# Values estimated by a neural network for real and hypothetical materials (not first-principles results)

When ZnCaKF5 (P21) is calculated with ML-HSE, the estimated spin-orbit-corrected direct band-gap energy is 7.27 eV.
When TmSrF5 (C2/c) is calculated with ML-HSE (remark: 4f levels left out), the estimated spin-orbit-corrected direct band-gap energy is 9.07 eV.
We ran ML-HSE on TaP3Pb2O12 (C2/c) and found that its estimated spin-orbit-corrected direct band-gap energy is 4.88 eV.
We ran ML-HSE on TlK2FrBr4 (P2/m) and found that its estimated spin-orbit-corrected direct band-gap energy is 4.34 eV.
When Au2MgGeS4 (P2) is calculated with ML-r2SCAN+rVV10, the estimated spin-orbit-corrected direct band-gap energy is 1.70 eV.
We ran ML-r²SCAN on PbGaAgS4 (Immm) and found that its estimated spin-orbit-corrected direct band-gap energy is 0.34 eV.
When Li2Ba2SbAs (P-6m2) is calculated with ML-r2SCAN+rVV10, the estimated spin-orbit-corrected direct band-gap energy is 1.03 eV.
We ran ML-r²SCAN on Ba6YSc3Mo2O18 (P-3m1) and found that its estimated spin-orbit-corrected direct band-gap energy is 2.26 eV.